All values below are estimates from a machine-learned model of what the named method would give, not calculations or measurements. Some random noise has been added.

Checked the ML-predicted HSE06 neutral-state binding energy for an empty O lattice site in HfSiO4 (I41/amd) after capturing a single Ti interstitial and got 3.2 eV.
Result for Ge at a site normally held by Hf and substitutional F on the O site side by side in HfZrO4, ML-predicted HSE06 level, binding energy (energy released when two neutral defects form a neutral pair): 0.95 eV.
We report the ML-predicted r2SCAN+rVV10 work of separation after relaxation for an overlayer of NiAl(110) on Si-ended FeSi-type CoSi(111) with 5.3 atoms/nm² of N at the buried interface (remark: this method has passed no lab check, and failed one on pairs that react) as about 2.6 J/m².
The ML-predicted HSE06 result for the pair stabilization energy (energy saved by combining two neutral defects into a neutral complex) of a defect pair in Ga2O3 (C2/m) with one Li atom in an interstitial position next to N at an interstitial site is 2.7 eV.
With the ML-predicted HSE06 functional, the binding energy (energy released when two neutral defects form a neutral pair) for α-Al2O3 containing an extra Cr atom between lattice sites and S at an interstitial site as nearest neighbours works out to 4.24 eV.
At the ML-predicted HSE06 level, the neutral-pair binding energy (positive when the pair is more stable than its separate neutral parts) for one Ta atom in place of a host In atom and a single Pt atom replacing In side by side in zinc-blende InP is 0.6 eV.
The short answer is that the ML-predicted r2SCAN work of separation for Cu(111)/Zr-ended aluminium diboride-type ZrB2(0001) with 9.9 atoms of S per square nanometre between film and substrate (remark: not checked against measurements) is 1.0 J/m².
The ML-predicted HSE06 neutral binding energy (referenced to the two isolated neutral defects, positive if pairing is favoured) for vanadium occupying one Ge site paired with vanadium on the Ge sublattice at nearest-neighbour distance in SiGe is 0.4 eV.
Turning to substitutional Ge at the interface between LaSn3 and Si(110) (remark: an idealized interface), the ML-predicted r2SCAN segregation energy (negative when the best interface site is more stable than a site inside the semiconductor) amounts to -0.2 eV.
For the segregation energy (minimum dopant energy over interface sites minus its energy within the semiconductor) of the Al interstitial at the Ge(001) face beneath a layer of Zr2Si (remark: an idealized interface), ML-predicted r2SCAN yields about -2.3 eV.
ML-predicted HSE06 predicts the neutral-interstitial binding energy for a vacant site bordered by one Zn in substitutional positions in Si after capturing an interstitial N atom to be 4.93 eV.
